GaAs/ZnS0.1875Se0.8125 on GaAs(001) | ML-HSE06 + SOC (remark: this method failed a lab check) | valence band lineup (GaAs measured from ZnS₀.₁₈₇₅Se₀.₈₁₂₅) 0.96 eV
Y₀.₆₅Sr₀.₃₅O₁.₃₂₅ glass | ML-r²SCAN+rVV10 (remark: a learned potential made the glass) | ΔEf -3.52 eV per atom
LaNi₃/Si (100) contact | ML-r2SCAN meta-GGA | specific interface energy γi -0.85 J m⁻²
amorphous Sr64Mg24K12 oxide | ML-r²SCAN+rVV10 (remark: a learned potential made the glass) | elastic modulus (E) 55 GPa